Approximate values: calculated results with some random noise added.

The approximate r2SCAN (VASP, relaxed) result for the energy change on segregation from the bulk of the As dopant occupying Si site 3 in plane 1 of an amorphous Ti0.50Si0.50 contact to Si (4 Ti and 2 Si nearest neighbors, sample 14) is about -0.7 eV.
Modelling the Sn dopant occupying Si site 1 in plane 1 of an amorphous Ti0.50Si0.50 contact to Si (3 Ti and 3 Si nearest neighbors, sample 11) with approximate HSE06 (Ansatz, unrelaxed, spin orbit: False), one finds that the energy change on segregation from the bulk is about -0.42 eV.
Within the approximate r2SCAN (VASP, relaxed) approximation, the energy change on segregation from the bulk for C in a void of the film (site 1, with 1 Ti as neighbours) at a contact of amorphous Ti0.50(Si,Ge)0.50 on Si0.5Ge0.5, wide sample 9 takes the value about 0.7 eV.
Note on Sb for Si in plane 3 (site 1, with 4 Si as neighbours) at a contact of amorphous Ti0.50Si0.50 on Si, sample 17: energy change on segregation from the bulk with approximate HSE06 (Ansatz, unrelaxed, spin orbit: False) is about -0.34 eV.
In approximate r2SCAN (VASP, relaxed, force limit: 0.012), the energy change on segregation from the bulk associated with a-Ti0.50Si0.50/Si contact sample #7 with Si-site B in the film (site #11, neighbors 7 × Ti, 2 × Si) is -0.2 eV.
What does approximate HSE06 (VASP, unrelaxed, k points: 2) give for the energy change on segregation from the bulk of the P dopant occupying Si site 3 in plane 1 of an amorphous Ni0.50Si0.50 contact to Si (2 Ni and 2 Si nearest neighbors, sample 2)? -0.50 eV.
What does approximate r2SCAN (Ansatz, on VASP's structure) give for the energy change on segregation from the bulk of the Sb dopant occupying Si site 1 in plane 1 of an amorphous Pt0.50Si0.50 contact to Si (2 Pt and 2 Si nearest neighbors, sample 2)? -0.91 eV.
According to approximate HSE06 + spin-orbit coupling, the energy change on segregation from the bulk for Sb substituting for Ge in plane 4 (site 5, 3 Ge and 1 Si neighbors) at the a-Ti0.50(Si,Ge)0.50/Si0.5Ge0.5 interface, wide sample 6 equals -0.95 eV.
The approximate r2SCAN (VASP, unrelaxed, cutoff ev: 420, datasets: semicore, spin orbit: False) number for the energy change on segregation from the bulk of substitutional In at Ge site 15, coordinated by 5 Ti, 2 Ge and 2 Si, on the film side of the a-Ti0.50(Si,Ge)0.50/Si0.5Ge0.5 interface (wide sample 4) is -0.01 eV.
For a system consisting of the S-on-Si defect in atomic layer 5 (site 8, next to 4 Si atoms) of the Si/amorphous Ti0.50Si0.50 junction, wide sample 1, the approximate HSE06 + spin-orbit coupling energy change on segregation from the bulk is 0.19 eV.
